Calculated results with some random noise added

When In-site Sn paired with the Ga vacancy in indium gallium zinc oxide (space group P2/m, monoclinic) (an ordered alloy) is calculated with approximate HSE (remark: Sn_In–v_Ga(+3) can rearrange into a lower defect; the host may rearrange around Sn_In–v_Ga(+3); the host may rearrange around v_Ga(0); v_Ga can rearrange into a lower defect), the E$_{b}$ (positive means attraction) for Fermi level at the valence band maximum is 0.81 eV.

When O-site C paired with Hf-site Sr in monoclinic hafnium dioxide (space group P2$_{1}$/c, monoclinic) is calculated with approximate HSE, the E$_{b}$ (positive means attraction) for (C$_{O}$-Sr$_{Hf}$)$^{-}$ from C$_{O}^{+}$ + Sr$_{Hf}^{2-}$ is 1.16 eV.